# Neural-network predictions for known or invented materials (not first-principles results)

* B6Bi4O15 [C2/c, no. 15]: ML-r2SCAN shifted to the HSE06 gap direct optical absorption onset E_onset at 1 μm⁻¹ 4.84 eV
* LaSi4 [I4/mmm]: ML-r²SCAN ZPVE 41.8 meV atom⁻¹